A fitted model's guesses for known or invented materials:

ML-r²SCAN predicts that a TiGa₃/InP(110) stack has an interface energy of 0.96 J/m².

ML-r²SCAN predicts that the Rb_As–As_Rb double antisite in RbRaAs in F4̄3m (charge: 0) has an energy to exchange two nearby atoms of 3.12 eV.

ML-r²SCAN predicts that Ca₂HfTi₉ReN₁₇ in Pmna has a formation energy of -1.48 eV per atom.

ML-r²SCAN+rVV10 gives TlNbCl₆ in C2/c a formation energy of -1.54 eV per atom.

ML-r²SCAN gives ZrNiBN in P4/nmm a predicted band gap of 0.00 eV.

ML-r²SCAN+rVV10 gives a-Sb₂₉P₉Te₂₇Se₃₅ (at.%) (remark: a learned potential made the glass) a density of 5.23 g/cm³.

ML-r²SCAN+rVV10 with HSE06 band edges gives Os(0001) in contact with scheelite-type BaWO₄(101) an electron barrier of 2.52 eV.

ML-r²SCAN predicts that Mg₂MnNbAl₃W₂ in Pmm2 has a bulk modulus of 127 GPa.

ML-r²SCAN gives Y₃ReO₇ in P2₁/c a mean electron effective mass of 5.4 electron masses.

ML-r²SCAN+rVV10 gives cubic PtAl(110) on top of trigonal BaZnO₂(101̄2), coincidence cell 2 (remark: this method failed a lab check) a work of separation of 2.49 J/m².

ML-r²SCAN+rVV10 predicts that Mo(110) in contact with delafossite-type PtCoO₂(112̄0) (remark: this method failed a lab check) has a work of separation of 3.90 J/m².

ML-r²SCAN with hybrid band edges gives amorphous Zr0.7Be0.3O1.7 on 4H-SiC (remark: a learned potential made the glass; this method failed a lab check) an electron barrier of 0.54 eV.